Approximate values: calculated results with some random noise added.

With approximate HSE06, the binding energy E_b for neutral pair from neutral constituents (positive means attraction) for a nitrogen–tungsten defect pair (N_O–W_Hf) in monoclinic ordered Hf0.5Zr0.5O2 (Pc, atomically ordered alloy) (remark: a level of N_O–W_Hf may be missing) is about 2.37 eV.
Turning to a scandium–yttrium defect pair (Sc_Al–Y_Al) in AlN, the approximate HSE06 binding energy E_b for neutral pair from neutral constituents (positive means attraction) amounts to -0.04 eV.
With exchange and correlation described by approximate HSE06, the binding energy E_b for neutral pair from neutral constituents (positive means attraction) for a magnesium–copper defect pair (Mg_Hf–Cu_i) in monoclinic HfO2 (P21/c) is 6.57 eV.
The approximate HSE06 functional places the binding energy E_b for neutral pair from neutral constituents (positive means attraction) for a carbon–lithium defect pair (C_Si–Li_i) in α-quartz SiO2 (remark: C_Si–Li_i can rearrange into a lower defect) at about 2.34 eV.
Approximate HSE06 binding energy E_b for neutral pair from neutral constituents (positive means attraction) for In on Sn's site next to Nb on Sn's site in rutile SnO2 (P42/mnm): about 3.25 eV.
The approximate HSE06 prediction for the binding energy E_b for neutral pair from neutral constituents (positive means attraction) of a chlorine–vacancy defect pair (Cl_O–V_Cu) in cubic Cu2O (Pn-3m) (remark: the host may rearrange around v_Cu(0)) is 3.20 eV.
We report the approximate HSE06 binding energy E_b for neutral pair from neutral constituents (positive means attraction) for Hf on Al's site next to Hf on Al's site in α-Al2O3 (R-3c) as about 1.82 eV.
For a system consisting of a sulfur–sulfur defect pair (S_O–S_O) in ZnO, the approximate HSE06 binding energy E_b for neutral pair from neutral constituents (positive means attraction) is -0.16 eV.
Approximate HSE06 binding energy E_b for neutral pair from neutral constituents (positive means attraction) for an arsenic–carbon defect pair (As_Si–C_i) in Si: about 0.6 eV.
Here the binding energy E_b for neutral pair from neutral constituents (positive means attraction) for a sulfur–titanium defect pair (S_O–Ti_Ga) in β-Ga2O3 is given by approximate HSE06 as about -0.22 eV.
The predicted binding energy E_b for neutral pair from neutral constituents (positive means attraction) for a nitrogen–tin defect pair (N_Si–Sn_Si) in Si, using approximate HSE06, is 0.56 eV.
The approximate HSE06 result for the binding energy E_b for neutral pair from neutral constituents (positive means attraction) of a gallium–magnesium defect pair (Ga_Hf–Mg_Hf) in monoclinic ordered Hf0.5Zr0.5O2 (Pc, atomically ordered alloy) (remark: the host may rearrange around Ga_Hf–Mg_Hf(0); the host may rearrange around Mg_Hf(0)) is 1.2 eV.
Result for Cl on C's site next to interstitial C in 4H-SiC (P63mc) (remark: Cl_C–C_i(0) has rearranged away from the named sites), approximate HSE06 level, binding energy E_b for neutral pair from neutral constituents (positive means attraction): 3.8 eV.
